Crystal & Method & Remark & Electron barrier [eV] \\
\hline
hexagonal LaGa2(10-12)/cubic KZnF3(100) stack & ML-r²SCAN+rVV10 with HSE06 band edges & this method failed a lab check & 0.9 \\
Pm-3m FeNi3(110) on Fd-3m ZnAl2S4(110) & ML-r²SCAN+rVV10 with HSE06 band edges & this method failed a lab check & 1.2 \\
cubic ZrN(100)/cubic HfPdSn(100) stack & ML-r²SCAN+rVV10 with HSE06 band edges & this method failed a lab check & 0.1 \\
cubic Ti3AlN(110)/tetragonal SrTiN2(001) stack & ML-r²SCAN+rVV10 with HSE06 band edges & this method failed a lab check & 0.0 \\
hexagonal Be(10-10)/cubic CdS(110) stack & ML-r²SCAN+rVV10 with HSE06 band edges & this method failed a lab check & 0.0 \\
trigonal Sc2C(0001)/cubic Si(100) stack & ML-r²SCAN+rVV10 with HSE06 band edges & this method failed a lab check & 0.4 \\
orthorhombic Co2Si(101)/cubic La2O3(110) stack & ML-r²SCAN+rVV10 with HSE06 band edges & this method failed a lab check & 1.7 \\
hexagonal Ti3Al(10-10)/rhombohedral LaAlO3(10-14) stack & ML-r²SCAN+rVV10 with HSE06 band edges & this method failed a lab check & 0.9 \\
Cmcm VB(111) on I-42m Cu2ZnGeSe4(101) & ML-r²SCAN+rVV10 with HSE06 band edges & this method failed a lab check & 0.1 \\
Cmmm Nb5B6(010) on P42/mnm ZnF2(110) & ML-r²SCAN+rVV10 with HSE06 band edges & this method failed a lab check & 1.1 \\
cubic NbN(100)/orthorhombic Ca2Ge(001) stack & ML-r²SCAN+rVV10 with HSE06 band edges & this method failed a lab check & 0.7 \\
cubic TiTc(100)/MoSn(100) (P2_13) stack & ML-r²SCAN+rVV10 with HSE06 band edges & this method failed a lab check & 0.4 \\
Fm-3m TbTe(100) on F-43m TiPtGe(110) & ML-r²SCAN+rVV10 with HSE06 band edges & this method failed a lab check; 4f levels left out & 1.0 \\
cubic TiC(100)/orthorhombic SrHfO3(010) stack & ML-r²SCAN+rVV10 with HSE06 band edges & this method failed a lab check & 2.5 \\
hexagonal WN(10-12)/monoclinic BiSe2(100) stack & ML-r²SCAN+rVV10 with HSE06 band edges & this method failed a lab check & 0.5 \\
P63/mmc C(0001) on F-43m CuI(111)A, fit 2 & ML-r²SCAN+rVV10 with HSE06 band edges & this method failed a lab check & 1.7 \\
hexagonal Ru(10-10)/tetragonal SnO2(101) stack & ML-r²SCAN+rVV10 with HSE06 band edges & this method failed a lab check & 0.2 \\
orthorhombic Cu2SnTe3(010)/rhombohedral MgPSe3(0001) stack & ML-r²SCAN+rVV10 with HSE06 band edges & this method failed a lab check & 1.0 \\
cubic Pt(111)/tetragonal LaOF(100) stack & ML-r²SCAN+rVV10 with HSE06 band edges & this method failed a lab check & 4.1 \\
tetragonal MoSi2(001)/tetragonal AgTcO4(001) stack & ML-r²SCAN+rVV10 with HSE06 band edges & this method failed a lab check & 0.2 \\
orthorhombic V3B4(001)/orthorhombic GdAlO3(100) stack & ML-r²SCAN+rVV10 with HSE06 band edges & this method failed a lab check; 4f levels left out & 2.4 \\
cubic ScRh3(100)/cubic YN(100) stack & ML-r²SCAN+rVV10 with HSE06 band edges & this method failed a lab check & 0.1 \\
orthorhombic Cr3C2(001)/orthorhombic PbZrO3(001) stack & ML-r²SCAN+rVV10 with HSE06 band edges & this method failed a lab check & 0.6 \\
tetragonal CoPt(001)/tetragonal HfO2(100) stack & ML-r²SCAN+rVV10 with HSE06 band edges & this method failed a lab check & 2.2 \\